Within ML-r2SCAN meta-GGA, TiRuIn (I4mm, no. 107) is found to have an imaginary part of the relative permittivity at 633 nm of 21.7. Within ML-r2SCAN + spin-orbit coupling, Ti$_3$SnO$_7$ (P2$_1$/m, no. 11) is found to have a r2SCAN gap with SOC of 1.77 eV. Na$_2$CaF$_4$ (P2$_1$/c, no. 14) (calculated at 300 K) was studied in ML-r2SCAN meta-GGA, where its lattice contribution to the thermal conductivity equals 2.08 W/m·K. Within ML-r2SCAN meta-GGA, Sc$_3$Zn$_8$Cu$_3$Ag$_4$Au$_{12}$ (R$\bar{3}$m, no. 166) is found to have a reflectivity for light of wavelength 550 nm of 63.3 %. Within ML-r2SCAN + spin-orbit coupling, LiCa$_2$TcH$_6$ (Fm$\bar{3}$m, no. 225) is found to have a k-linear conduction-band spin-splitting coefficient of 0.0000 eV Å. ordered Sn$_{0.5}$Ge$_{0.5}$As (I$\bar{4}$2d, no. 122) was studied in ML-r2SCAN meta-GGA, where its total DOS at the Fermi energy equals 0.0524 per eV per atom. Within ML-r2SCAN meta-GGA, NaCu$_2$F$_5$ (P2$_1$, no. 4) is found to have a fractional change in magnetic moment per fractional change in volume of 0.06. BaGd$_2$MgO$_5$ (Immm, no. 71) was studied in ML-r2SCAN+U shifted to the HSE06 gap, where its E$_{onset}$ (direct absorption, α = 10/μm) equals 5.74 eV. Li$_2$UTiN$_4$ (P2/m, no. 10) was studied in ML-r2SCAN meta-GGA, where its formation energy per atom including spin-orbit coupling equals -1.36 eV per atom. ScCu6Al6 (Immm) was studied in ML-r2SCAN meta-GGA, where its R at the reflectance dip equals 53.3 %. LaGaB2O6 (C2/c) was studied in ML-r2SCAN+U, where its estimated minimum direct band gap equals 5.14 eV. Within ML-r2SCAN meta-GGA, Th$_2$ScRh$_5$Ge$_2$ (I4mm, no. 107) is found to have a percentage of solar radiation absorbed by an opaque slab of 45.8 %. Within ML-r2SCAN+rVV10, Cu$_2$BeSnTe$_4$ (I$\bar{4}$, no. 82) is found to have a vibrational Helmholtz energy A$_{vib}$ at 200 K of -0.9 meV per atom. amorphous Fe63Ta19Si18 was studied in ML-r2SCAN meta-GGA (remark: a learned potential made the glass), where its average CN equals 12.5. Sc$_5$Ni$_4$Si$_6$ (Immm, no. 71) was studied in ML-r2SCAN meta-GGA, where its lowest plasma frequency ω$_p$ equals 1.44 eV. Within ML-r2SCAN+rVV10, Sr$_2$CuSb (Cmcm, no. 63) is found to have a 12 component of the elastic stiffness tensor in Voigt notation of 17 GPa. C14H15S3O3 (P-1) was studied in ML-r2SCAN+rVV10 shifted to the HSE06 gap, where its absorption coefficient at 589 nm from direct transitions equals 3.2 per μm. Within ML-r2SCAN meta-GGA, MgTa$_2$MnNb$_3$Mo$_3$ (R3m, no. 160) is found to have a 33 component of the elastic stiffness tensor in Voigt notation of 256 GPa. Within ML-r2SCAN meta-GGA, Hf4ZnS2Bi (P-6m2) is found to have an ε$_2$^inter(1.25 eV) of 29.1. Y$_4$Ti$_2$AsSe (P2/m, no. 10) was studied in ML-r2SCAN+rVV10, where its ε$_2$^inter(5 eV) equals 7.46. La6Te5 (C2/m) was studied in ML-r2SCAN+rVV10, where its speed of sound (transverse waves) equals 1.97 km s⁻¹. Within ML-r2SCAN meta-GGA, ScTa$_4$Ge$_2$ (Cmmm, no. 65) is found to have a spectral width of the hyperbolic regime of 0.000 eV. Eu$_2$Ge$_2$O$_7$ (P1, no. 1) was studied in ML-r2SCAN and HSE06, where its vibrational part of the static dielectric constant equals 9.1. AlSiSe (P6$_3$mc, no. 186) was studied in ML-r2SCAN+D4, where its total magnetic moment per atom equals 0.000 μB/atom.